Rb2PtH4 in P42/mnm, tetragonal, (100)-oriented surface by ML-DFT-r2SCAN → direction-averaged surface stress (tensile positive) 0.15 N/m
PdSc2O4 in P-1, triclinic, (100)-oriented surface by ML-DFT-r2SCAN → direction-averaged surface stress (tensile positive) 0.31 N/m
ordered Ba3In0.75Ga0.25O5 in Pnma, orthorhombic, (011)-oriented surface by ML-DFT-r2SCAN → direction-averaged surface stress (tensile positive) 0.34 N/m
ordered Ti0.5Hf0.5C in P4/mmm, tetragonal, (111)-oriented surface by ML-DFT-r2SCAN → direction-averaged surface stress (tensile positive) 0.14 N/m
SnNb3S6 in P6322, (10-11) surface by ML-DFT-r2SCAN → direction-averaged surface stress (tensile positive) 0.15 N/m
Sc4Ti5Nb2Bi2P5 in P4/mmm, tetragonal, (110)-oriented surface by ML-r2SCAN+rVV10 → direction-averaged surface stress (tensile positive) 1.77 N/m
Ba3Pd6In5 in Immm, orthorhombic, (010)-oriented surface by ML-DFT-r2SCAN → direction-averaged surface stress (tensile positive) 0.79 N/m
C10H20O6 in P21, (001) surface by ML-r2SCAN+rVV10 → direction-averaged surface stress (tensile positive) 0.00 N/m
InAl3Sb4 in Pmn21, (110) surface by ML-DFT-r2SCAN → direction-averaged surface stress (tensile positive) 0.43 N/m
FP15 in P-1, (1-11) surface by ML-r2SCAN+rVV10 → direction-averaged surface stress (tensile positive) 0.02 N/m
Rb2GeO3 in Cmc21, (110) surface by ML-DFT-r2SCAN → direction-averaged surface stress (tensile positive) 0.28 N/m
NdZn2 in P63/mmc, (0001) surface by ML-DFT-r2SCAN → direction-averaged surface stress (tensile positive) 1.40 N/m